| compound | space group | theory | interband contribution to ε2 at 1.5 eV |
|---|---|---|---|
| CdAl6Be2As6 | No. 194 | ML-DFT (r2SCAN) | 2.87 |
| Zn5Hf3 | No. 65 | ML-r2SCAN+rVV10 | 23.8 |
| CuB4Sb | No. 141 | ML-DFT (r2SCAN) | 19.3 |
| NiTeAs | No. 156 | ML-r2SCAN+rVV10 | 26.8 |
| TbCaAu4In2 | R-3m | ML-DFT (r2SCAN) | 18.3 |
| Ir5Y2B4 | No. 69 | ML-DFT (r2SCAN) | 22.7 |
| Cu3Ti3Sb4 | No. 160 | ML-r2SCAN+rVV10 | 20.5 |
| Ca5Ru6Si | Immm | ML-DFT (r2SCAN) | 18.2 |
| Ti2Au3Zn | P-3m1 | ML-DFT (r2SCAN) | 19.7 |
| BiSn4Mg5 | No. 123 | ML-DFT (r2SCAN) | 6.4 |
| Ba2Ga3Si | Pmm2 | ML-DFT (r2SCAN) | 12.9 |
| AlCu2 | No. 139 | ML-DFT (r2SCAN) | 7.4 |